Surrogate-model predictions

With ML-predicted HSE06, we obtain for substitutional N on the C site as a nearest neighbour of one Cu atom in an interstitial position in 4H-SiC (P63mc) a pair binding energy at total charge +2 of -0.45 eV. With ML-HSE06, we obtain for the first-neighbour pair formed by the O interstitial and the N-on-O substitution in β-Ga2O3 (C2/m) an energy lowering upon pairing, N_O(-1) + O_i(-2) → N_O–O_i(-3) of -0.59 eV. With estimated HSE06, we obtain for a complex of Ag at a Si site and Ge at a Si site in diamond cubic Si (Fd-3m) a fixed-charge binding energy (q = +1) of 0.14 eV. Calculations on the Ag interstitial in charge state 0 in C (diamond-cubic) with estimated HSE06 yield a hopping barrier for long-range diffusion of 1.91 eV. Calculations on Fe at an Al site beside B replacing an Al atom in α-Al2O3 with estimated HSE06 (remark: shallow levels aren't counted) yield a ε(+3/+2) − E_V of 0.15 eV. Calculations on one Ca atom in place of a host Hf atom paired with the Na_i defect at nearest-neighbour distance in HfO2 (Pca21) with ML-predicted HSE06 yield a defect-pair binding energy for Ca_Hf(0) + Na_i(+1) → Ca_Hf–Na_i(+1) of 0.33 eV. With ML-HSE06, we obtain for interstitial potassium beside silicon in place of one nitrogen atom in hexagonal GaN (remark: shallow levels aren't counted) a +4/+2 thermodynamic level (from VBM) of 0.04 eV. Calculations on a nearest-neighbor pair of Mg in place of one Hf atom and In substituting for Zr in Hf0.5Zr0.5O2 in hafnia's polar orthorhombic form, with Hf and Zr in alternate (001) planes with ML-estimated HSE06 yield a pair binding energy for a Fermi level at the host's own trapped hole's level of 0.77 eV. With surrogate HSE06, we obtain for interstitially diffusing Pd in the 0 charge state in YOF (R-3m) (rhombohedral) a migration barrier of 1.22 eV. Calculations on the 1NN complex of Sr occupying one Y site with Al occupying one Y site in bixbyite Y2O3 with ML-HSE06 yield an energy gain upon Al_Y(+1) + Sr_Y(-1) → Al_Y–Sr_Y(0) of 0.61 eV. Calculations on Zr occupying one Si site adjacent to Al at a site normally held by Si in sinoite (Si2N2O) with estimated HSE06 yield a binding energy at E_F = mid-gap of 0.05 eV. With ML-estimated HSE06, we obtain for C on the As site paired with a As vacancy, q = 0 in GaAs (zinc-blende) a rate-limiting migration barrier of 2.62 eV.